Estimates, from a fitted model

For each compound: ML-estimated band gap [electron volts]; ML-estimated formation enthalpy [eV per atom]
K2Se4W | 1.9 -0.88
CuH₂Se₂ | 1.8 -0.13
YZnPS₀.₃O₀.₇ (P4/nmm) | 2.0 -1.93
Bi₃Mg₃Ho₄Cl₃O₁₂ | 3.4 -2.71
Bi₂EuO₄ | 1.7 -1.95
NaDyS₀.₆₅Se₁.₃₅ | 3.2 -1.97
CdHg₂.₉₆Eu₀.₀₄C₆S₆N₆Cl₂ | 3.5 0.07
CaLa₂Se₀.₆S₃.₄ | 2.7 -2.45
AlTlTe₂ | 1.3 -0.52
AgPr₂KS₄ | 2.1 -1.82
Fe₂Si₃ | 0.57 -0.34
As₂La₄O₁₁ | 5.0 -3.07
KGd0.15Fe0.85Cl4 | 2.3 -1.63
Cu₁.₈₁Ag₀.₀₄Zn₀.₆₆Cd₀.₄₄SnS₄.₁ | 1.4 -0.56
Y₂ZnSe₄ (I4̄) | 1.9 -1.75
GaNd₄SbSe₉ | 1.5 -1.60
Cs₄TeI₆ | 2.1 -1.29
K₀.₀₂Cs₀.₉₈PbI₃ | 1.9 -1.07
Ba₀.₉Sn₀.₁Nb₂O₆ | 3.4 -3.02
CdNa₂GeS₄ | 2.9 -0.95
FeRb₃O₃ (C2/m) | 2.4 -1.64
Hg₀.₄₃Cd₀.₅₇O | 2.1 -0.91
RbSc₀.₆Fe₀.₄O₂ (Pbca) | 2.9 -2.49
BiI₀.₁₄Br₀.₈₆ | 0.28 -0.47